Estimates for ideal, clean interfaces

Formula & Theory & Remark & Work of separation [J/m²] \\
\hline
film of WP2(010) (Cmc21) on HfO2(101) (P42/nmc) & ML-estimated r2SCAN+rVV10 & this method failed a lab check: work of separation & 0.76 \\
Pnma Ir2Si(001) on Im-3m K(100) & ML-estimated r2SCAN+rVV10 & - & 1.46 \\
I-42d CuGaS2(110) on Fm-3m PbF2(110) & ML-estimated r2SCAN+rVV10 & - & 0.51 \\
Fm-3m GdSb(100) on Fm-3m Co(111) & ML-estimated r2SCAN+rVV10 & - & 2.57 \\